Wherever a method is named below, the value is a machine-learned estimate of what it would give, not a calculation or measurement. Some random noise has been added.

With ML-HSE06, the binding energy (positive if they attract) (between neutral defects) for interstitial Nb complexed with interstitial Ru (Nb_i–Ru_i) in cubic ZnSe is 2.3 eV.
Evaluating the dopant segregation energy (positive if the dopant prefers the semiconductor interior to every interface site) for interstitial Sc in the interfacial region of NbB (relaxed from COD 1511254)/Si (001) (remark: an idealized interface) with ML-r²SCAN gives -3.1 eV.
What does ML-r²SCAN give for the segregation energy (negative when the best interface site is more stable than a site inside the semiconductor) of a substitutional In atom located at the Si (001)/HfH2 boundary (remark: an idealized interface)? -1.18 eV.
With ML-r²SCAN, the interface segregation energy (lowest-energy interface site minus semiconductor bulk site) for substitutional Zn on the Si site at the junction of TaRu and Si (111) (remark: an idealized interface) is -1.6 eV.
As for P occupying one Si site at the junction of a-HfSiO4 and Si (001) (remark: an idealized interface; a learned potential made the glass), the interfacial segregation energy (energy at the preferred interface site, taking the semiconductor interior as zero) with ML-r²SCAN comes out at about -0.68 eV.
Next is the Ni (111)-on-HfSiO4 (100) interface carrying 8.9 atoms/nm² of Cl (remark: this method failed a lab check: a work of adhesion's change between two substrates), where ML-r²SCAN+rVV10 puts the work of separation after relaxation at 0.3 J/m².
Question: For the Au (001)/IrO2 (100) stack with O at a coverage of 0.90 ML between the layers (remark: this method has passed no lab check, and failed one on pairs that react), what is the relaxed separation work (lower of the values for leaving the impurity on the film or on the substrate) in ML-r²SCAN+rVV10? Answer: 1.89 J/m².
The interface segregation energy (referenced to the dopant inside the semiconductor, negative if the best interface site attracts it) obtained with ML-r²SCAN for a single Ta interstitial at the WGe2/Si (110) interface (remark: an idealized interface) is -1.8 eV.
Turning to Cu (111) on B-terminated MgB2 (10-14) with 5.8 H atoms per square nanometre trapped beneath the film (remark: this method has passed no lab check, and failed one on pairs that react), the ML-r²SCAN+rVV10 relaxed adhesion energy (work per area to split the interface, minimized over which surface keeps the impurity) amounts to 1.9 J/m².
For Sb substituting for Ge at the interface between Ag and Ge (111) (remark: an idealized interface), the segregation energy (dopant energy at the best interface site minus that inside the semiconductor) expected from ML-r²SCAN is -1.3 eV.
In ML-HSE06, the binding energy (neutral defects, energy released on pairing) associated with the (Ru_W + v_S) complex in 2H-WS₂ is 1.2 eV.
